Output of a DFT surrogate for possibly hypothetical materials

Q: What does ML-RPBE give for the (0001) CdSiO3 surface [R-3]?
A: The DFT-RPBE CO adsorption energy is -0.23 eV.

Task: estimate the ML model of the study of adsorption in HSE06+D4 (starting from r2SCAN's structures) result for the (110) Ti3PdN surface [I4/mcm].
Answer: OH adsorption energy (HSE06+D4) -2.50 eV

Q: What does ML-RPBE give for the (001) ordered Ta0.5Nb0.5N surface [Imm2]?
A: The DFT-RPBE adsorption energy E_ads of N is -1.20 eV.

Q: What does an ML model of the study of adsorption in HSE06+D4 (starting from r2SCAN's structures) give for the (11-21) Na2W6N9 surface [P-62m]?
A: The OH adsorption energy (HSE06+D4) is -1.62 eV.

Q: What does ML-r2SCAN meta-GGA give for the (010) Pd2Bi surface [P-1]?
A: The H2O adsorption energy using the regularized-restored SCAN (r²SCAN) functional is -0.25 eV.

Q: What does ML-r2SCAN meta-GGA give for the (111) Ti3Ta3C5 surface [Cm]?
A: The meta-GGA (r2SCAN) adsorption energy for *H is -0.86 eV.

Task: estimate the ML-RPBE result for the (010) surface of V11Se16 [P-1].
Answer: DFT-RPBE OH adsorption energy -0.29 eV

Q: What does ML-RPBE give for the (111) surface of Fe7SnPd49Rh7 [Fm-3m]?
A: The DFT-RPBE adsorption energy E_ads of N is 0.29 eV.

Task: estimate the ML model of the study of adsorption in HSE06 (starting from r2SCAN's structures) result for the (001) Pa2AlC2 surface [I4/mmm].
Answer: hybrid-DFT (HSE06) adsorption energy for *H -0.64 eV

Task: estimate the ML model of the study of adsorption in HSE06 (starting from r2SCAN+rVV10's structures) result for the (100) surface of Sc2SnSe4 [C2/m].
Answer: hybrid-DFT (HSE06) adsorption energy for *O 1.52 eV

Task: estimate the ML model of the study of adsorption in HSE06 (starting from r2SCAN's structures) result for the (331) SmNbRu2 surface [Fm-3m].
Answer: hybrid-DFT (HSE06) adsorption energy for *F -2.11 eV

Q: What does ML-r2SCAN meta-GGA give for the (221) surface of Mn2Al3 [P4132]?
A: The meta-GGA (r2SCAN) adsorption energy for *F is -1.76 eV.

Q: What does ML-RPBE give for the (001) surface of Mg3Be2Al2Cd2Ge7P16 [P-1]?
A: The DFT-RPBE adsorption energy E_ads of H is -0.12 eV.

Task: estimate the ML model of the study of adsorption in HSE06+D4 (starting from r2SCAN's structures) result for the (0001) YInSe2 surface [R-3m].
Answer: hydrogen adsorption energy E_ads at the HSE06-D4 level 1.47 eV

Q: What does ML-RPBE give for the (10-10) MgPd2 surface [P6_3/mmc]?
A: The DFT-RPBE adsorption energy E_ads of N is 1.11 eV.

Task: estimate the ML-RPBE result for the (10-10) La3MgAlS7 surface [P6_3].
Answer: DFT-RPBE adsorption energy E_ads of C 4.40 eV

Q: What does an ML model of the study of adsorption in HSE06 (starting from r2SCAN's structures) give for the (10-11) TiVS2 surface [P6_3/mmc]?
A: The hybrid-DFT (HSE06) adsorption energy for *H is -0.71 eV.

Task: estimate the ML-BEEF-vdW, on RPBE's structures result for the (110) surface of CuSn [Pm-3m].
Answer: E_ads(H) from BEEF-vdW 0.20 eV

Task: estimate the ML model of the study of adsorption in HSE06+D4 (starting from r2SCAN+rVV10's structures) result for the (001) surface of SrRhBi2 [P4/nmm].
Answer: hydrogen adsorption energy E_ads at the HSE06-D4 level -0.17 eV

Task: estimate the ML-RPBE result for the (010) HfZrPdAu surface [Cmmm].
Answer: DFT-RPBE adsorption energy E_ads of C 1.77 eV

Task: estimate the ML-r2SCAN meta-GGA result for the (103) surface of SrIn2Al5 [Immm].
Answer: meta-GGA (r2SCAN) adsorption energy for *F -1.89 eV

Task: estimate the ML-RPBE result for the (010) Ti3O5 surface [C2/c].
Answer: DFT-RPBE adsorption energy E_ads of Cl -1.64 eV

Q: What does ML-r2SCAN meta-GGA give for the (100) surface of CmP [Fm-3m]?
A: The meta-GGA (r2SCAN) adsorption energy for *S is -0.85 eV.

Q: What does ML-RPBE give for the (0001) Fe5Rh7 surface [R3m]?
A: The DFT-RPBE adsorption energy E_ads of O is 0.48 eV.

Task: estimate the ML-RPBE result for the (104) Ta5Nb4Pd surface [P4/mmm].
Answer: DFT-RPBE adsorption energy E_ads of O -2.48 eV

Task: estimate the ML-r2SCAN meta-GGA result for the (110) Mg32OSe31 surface [P-43m].
Answer: meta-GGA (r2SCAN) adsorption energy for *C 4.31 eV

Task: estimate the ML-BEEF-vdW, on RPBE's structures result for the (11-20) MnAu3 surface [P6_3/mmc].
Answer: E_ads(O) from BEEF-vdW 1.08 eV

Task: estimate the ML model of the study of adsorption in HSE06 (starting from r2SCAN's structures) result for the (100) C14H10Br2CuN4 surface [Cmcm].
Answer: hybrid-DFT (HSE06) adsorption energy for *O 2.81 eV

Q: What does ML-RPBE give for the (010) Sr2Y3Zn12Pd24Au3 surface [Immm]?
A: The DFT-RPBE adsorption energy E_ads of H is -0.37 eV.

Q: What does ML-RPBE give for the (01-12) Cs2PbNb6Cl18 surface [R-3]?
A: The DFT-RPBE adsorption energy E_ads of H is 0.34 eV.

Task: estimate the ML-RPBE result for the (110) ZnNi2Sb surface [Fm-3m].
Answer: DFT-RPBE adsorption energy E_ads of S -1.01 eV

Q: What does an ML model of the study of adsorption in HSE06 (starting from r2SCAN's structures) give for the (01-12) Na2Co2WO6 surface [R3m]?
A: The CH3 adsorption energy (HSE06) is 1.08 eV.